Estimates, from a fitted model

For each compound: ML-estimated bandgap [eV]; ML-estimated thermal conductivity [W/m·K]; ML-estimated Debye temperature [K]; ML-estimated average atomic volume [Å³ per atom]
Sr₂CaB₂O₆: 6.6, 2.6, 443, 12.66
K₃Bi₀.₀₅B₄.₉₅SO₈: 4.6, 2.3, 404, 14.13
P21/c Cs2Y2Al2O7: 5.6, 1.6, 368, 16.47
PAg(IO4)2: 3.1, 0.8, 242, 14.48
Fm-3m Rb2SnBr5.41I0.59: 2.2, 0.49, 124, 35.5
Ce₀.₉₅Gd₀.₀₅O₂: 3.2, 9, 447, 13.31
Cu₂.₀₈Ag₀.₀₁Zn₁.₀₆Ge₀.₉₅Se₄ (I-4, #82): 1.3, 3.0, 264, 21.7
PtYb₂Cs₂Cl₁₂: 2.6, 0.8, 137, 29.3
CVH₂O₄ (P-1, #2): 2.6, 3.9, 442, 9.89
Ba₀.₉Sr₀.₁BiClO₂: 3.6, 1.1, 201, 21.6
CH₅N₂SnCl₃: 3.4, 1.1, 200, 15.35
Eu2CuCl2O2: 2.0, 2.5, 259, 18.18
Na₀.₈Li₀.₂ScSe₂O₆: 5.4, 1.9, 346, 14.32
MgRbP: 1.8, 3.6, 302, 27.0
AlYBa₂Te₅: 1.5, 0.64, 179, 35.0
HoFe0.19Sc0.81O3: 3.1, 2.9, 496, 12.11
CrTa₂ZnO₇: 2.4, 2.0, 418, 11.48
AsClH₄MgO₅: 5.6, 1.9, 380, 11.56
Yb₁.₈Ce₀.₂Ga₀.₃₃BiS₅: 1.3, 0.8, 235, 23.0
Hg3AsSe3.88S0.12I: 2.1, 0.31, 133, 28.5
Pbca RbAs0.5In0.5Se2: 2.0, 0.56, 152, 32.2
TlSc₂AsSe₅: 1.1, 0.8, 207, 25.2
AgSmTe₂ (R-3m, #166): 1.1, 0.9, 183, 29.5
CuGdB₅O₁₀: 3.8, 5.8, 674, 9.32
MgAg₂GeTe₄: 1.1, 0.77, 170, 30.7
Zn2Ga2S5: 3.2, 3.1, 306, 20.0
SnMgBa₃O₆ (R-3c, #167): 4.0, 1.5, 350, 15.74
Sb₂Te₁.₂S₁.₈: 0.80, 0.9, 185, 27.8
CdS₀.₆₂Se₀.₃₈: 2.1, 5.8, 201, 26.2
K3AlS3: 3.8, 1.2, 244, 27.9
H₄RuN₂O₃: 2.5, 2.7, 316, 9.73
Ir₀.₉₁Se₁.₈₈S₀.₁₂ (Pa-3, #205): 0.71, 3.8, 252, 18.82